Machine-learning estimates, not calculations

C2/c Cu6Sn5(001) on P4/nmm CuMnAs(001) | surrogate r2SCAN+rVV10 | W_sep 2.6 J m-2
Pnma Ni2Ge(001) on I41/amd Sn(101) | surrogate r2SCAN+rVV10 | W_sep 3 J m-2
cubic TmMg(110)/orthorhombic CrB(010) | surrogate r2SCAN+rVV10 | W_sep 3.8 J m-2
cubic TiIr3(100)/hexagonal Ti2GaC(0001) | surrogate r2SCAN+rVV10 | W_sep 6.5 J m-2
Ima2 Ca2Ga2O5(010) on Pbcm TlF(100) | surrogate r2SCAN+rVV10 | W_sep 0.6 J m-2
cubic Ni3Ge(111)/C40 NbGe2(0001) | surrogate r2SCAN+rVV10 | W_sep 4.1 J m-2
monoclinic V2O5(001)/vacancy-ordered double perovskite Cs2ZrCl6(111) | surrogate r2SCAN+rVV10 | W_sep 0.2 J m-2
cubic CoSi2(111)/monoclinic Ni3Sn4(100) | surrogate r2SCAN+rVV10 | W_sep 2.7 J m-2
Pa-3 PdSb2(111) on Fd-3m YPt2(111) | surrogate r2SCAN+rVV10 | W_sep 2.9 J m-2
CuZn(110)/Si-terminated Mo5Si3(110) interface | surrogate r2SCAN+rVV10 (remark: this method has passed no lab check, and failed one on pairs that react) | W_sep 2.6 J m-2
P-3m1 Co2AlSi2(11-20) on P63/mmc Ta2GaC(0001) | surrogate r2SCAN+rVV10 | W_sep 4.7 J m-2
Fm-3m SrCl2(111) on R-3m Ba3P2O8(0001) | surrogate r2SCAN+rVV10 | W_sep 0.2 J m-2
orthorhombic Ag2SO4(011)/sulvanite-type Cu3TaTe4(110) | surrogate r2SCAN+rVV10 | W_sep 0.7 J m-2
Ru(0001)/BaWO4(101) interface | surrogate r2SCAN+rVV10 (remark: this method failed a lab check: a work of adhesion's change between two substrates) | W_sep 0.7 J m-2
P42/mnm MoO2(101) on P4/mmm MnAl(001) | surrogate r2SCAN+rVV10 | W_sep 2.9 J m-2
Ni(111)/Cu2O(111) interface | surrogate r2SCAN+rVV10 (remark: this method failed a lab check: a work of adhesion's change between two substrates) | W_sep 2.4 J m-2
hexagonal NbSi2(10-10)/fcc Cu(110) | surrogate r2SCAN+rVV10 | W_sep 3.5 J m-2
hexagonal CrSb(10-10)/tetragonal Ti5Se4(110) | surrogate r2SCAN+rVV10 | W_sep 0.8 J m-2
hexagonal MoN(10-11)/orthorhombic Pd2B(101) | surrogate r2SCAN+rVV10 | W_sep 2.6 J m-2
W(110)/MgB-terminated MgB2(10−14) interface | surrogate r2SCAN+rVV10 (remark: this method has passed no lab check, and failed one on pairs that react) | W_sep 3.4 J m-2
α-MoGe2(001)/tetragonal MgF2(100) | surrogate r2SCAN+rVV10 (remark: this method failed a lab check: work of separation) | W_sep 0.4 J m-2
zinc-blende ZnTe(100)/tetragonal KGa3(112) | surrogate r2SCAN+rVV10 | W_sep 0.8 J m-2
monoclinic Pt6Si5(001)/hexagonal Nb2GaC(0001) | surrogate r2SCAN+rVV10 | W_sep 4.6 J m-2
fluorite-type PtIn2(111)/cubic HfN(100) | surrogate r2SCAN+rVV10 | W_sep 1.5 J m-2